ML estimates for possibly hypothetical materials (not calculations)

LaZnAl (P63mc)
functional: ML-r2SCAN
plasma frequency: 1.87 eV

Cu2CdGeTe4 (I-42m), Sm on Ge's site, in the growth that favours it most
functional: ML-r2SCAN+rVV10 with HSE06 band edges
remark: further charges may be stable
formation energy (E_F = E_g/2): 2.01 eV

Pt₄Si (Ccce), (110) face
functional: ML-r2SCAN
vacuum work function: 5.25 eV

Y₃Cu₂Al₇ (R3̄m)
functional: ML-r2SCAN
B_0: 95 GPa